1. FrAtI2 (space group No. 166): ML-r2SCAN+rVV10 shifted to the HSE06 gap lowest photon energy with direct absorption coefficient α_dir ≥ 10 μm⁻¹ 3.22 eV
2. copper(II) titanate (space group No. 1): ML-r2SCAN+U shifted to the HSE06 gap lowest photon energy with direct absorption coefficient α_dir ≥ 10 μm⁻¹ 3.41 eV
3. Zn3Al2Se6 (space group No. 146): ML-r2SCAN+rVV10 shifted to the HSE06 gap lowest photon energy with direct absorption coefficient α_dir ≥ 10 μm⁻¹ 3.98 eV
4. C16H15FFr2O4 (space group No. 2): ML-r2SCAN+rVV10 shifted to the HSE06 gap lowest photon energy with direct absorption coefficient α_dir ≥ 10 μm⁻¹ 5.19 eV
5. LaCu3Se3 (space group No. 148): ML-r2SCAN shifted to the HSE06 gap lowest photon energy with direct absorption coefficient α_dir ≥ 10 μm⁻¹ 2.43 eV
6. Cs4AgF5 (space group Immm): ML-r2SCAN shifted to the HSE06 gap lowest photon energy with direct absorption coefficient α_dir ≥ 10 μm⁻¹ 6.90 eV
7. Ca2SeS6 (space group No. 2): ML-r2SCAN+rVV10 shifted to the HSE06 gap lowest photon energy with direct absorption coefficient α_dir ≥ 10 μm⁻¹ 2.36 eV
8. NpTe4O10 (space group No. 87): ML-r2SCAN shifted to the HSE06 gap lowest photon energy with direct absorption coefficient α_dir ≥ 10 μm⁻¹ 5.01 eV
9. nickel(II) metavanadate (space group No. 15): ML-r2SCAN+U shifted to the HSE06 gap lowest photon energy with direct absorption coefficient α_dir ≥ 10 μm⁻¹ 4.14 eV
10. CsLaMnRuO6 (space group No. 7): ML-r2SCAN+U shifted to the HSE06 gap lowest photon energy with direct absorption coefficient α_dir ≥ 10 μm⁻¹ 1.98 eV
11. Rb2KGa3F12 (space group R-3m): ML-r2SCAN shifted to the HSE06 gap lowest photon energy with direct absorption coefficient α_dir ≥ 10 μm⁻¹ 8.90 eV
12. K2Ca3PaO6 (space group No. 12): ML-r2SCAN+rVV10 shifted to the HSE06 gap lowest photon energy with direct absorption coefficient α_dir ≥ 10 μm⁻¹ 3.21 eV
13. CaGeF6 (space group No. 166): ML-r2SCAN shifted to the HSE06 gap lowest photon energy with direct absorption coefficient α_dir ≥ 10 μm⁻¹ 9.67 eV
14. Ga2SiS5 (space group No. 70): ML-r2SCAN+rVV10 shifted to the HSE06 gap lowest photon energy with direct absorption coefficient α_dir ≥ 10 μm⁻¹ 4.28 eV
15. C16H28Zn3N2O24 (space group P-1): ML-r2SCAN+rVV10 shifted to the HSE06 gap lowest photon energy with direct absorption coefficient α_dir ≥ 10 μm⁻¹ 4.90 eV
16. AgVHCl6 (space group P1): ML-r2SCAN+U+rVV10 shifted to the HSE06 gap lowest photon energy with direct absorption coefficient α_dir ≥ 10 μm⁻¹ 1.90 eV
17. Ba2CaBe3H6O9 (space group No. 2): ML-r2SCAN shifted to the HSE06 gap lowest photon energy with direct absorption coefficient α_dir ≥ 10 μm⁻¹ 7.65 eV
18. C10H14SnN6O4 (space group C2/c): ML-r2SCAN+rVV10 shifted to the HSE06 gap lowest photon energy with direct absorption coefficient α_dir ≥ 10 μm⁻¹ 4.18 eV
19. La6AlFe2WN11 (space group No. 2): ML-r2SCAN shifted to the HSE06 gap lowest photon energy with direct absorption coefficient α_dir ≥ 10 μm⁻¹ 2.36 eV
20. V2W2O11 (space group No. 166): ML-r2SCAN shifted to the HSE06 gap lowest photon energy with direct absorption coefficient α_dir ≥ 10 μm⁻¹ 3.00 eV
21. Fr2CoSnF9 (space group I-4): ML-r2SCAN+U shifted to the HSE06 gap lowest photon energy with direct absorption coefficient α_dir ≥ 10 μm⁻¹ 5.15 eV
22. BeGaAlO4 (space group Imma): ML-r2SCAN shifted to the HSE06 gap + spin-orbit coupling lowest photon energy with direct absorption coefficient α_dir ≥ 10 μm⁻¹ 7.00 eV
23. RaLiSiTe3 (space group Pc): ML-r2SCAN+rVV10 shifted to the HSE06 gap lowest photon energy with direct absorption coefficient α_dir ≥ 10 μm⁻¹ 3.07 eV
24. CaAgGaF6 (space group No. 163): ML-r2SCAN shifted to the HSE06 gap lowest photon energy with direct absorption coefficient α_dir ≥ 10 μm⁻¹ 7.57 eV